| crystal | symmetry | theory | result |
|---|---|---|---|
| B$_2$FeF$_6$ | P-1 | ML-HSE06 | electronic permittivity 1.99 |
| FeGeF7 | C2221 | ML-r²SCAN+U+rVV10 and HSE06 | electronic permittivity 2.37 |
| ZrScMgN$_3$ | R3m | ML-r²SCANh | electronic permittivity 7.44 |
| Na$_2$PbB$_2$O$_6$ | R-3 | ML-HSE06 | electronic permittivity 3.14 |
| Zn$_{13}$Li$_6$O$_{16}$ | P-43n | ML-r2SCAN | electronic permittivity by r2SCAN 3.92 |
| VAgO$_3$ | P2$_1$ | ML-r2SCAN | electronic permittivity 5.00 |
| BiVO4 | C2/c | ML-r2SCAN | electronic permittivity by r2SCAN 5.89 |
| Sr2SnGeS4 | P1 | ML-HSE06 | electronic permittivity 6.68 |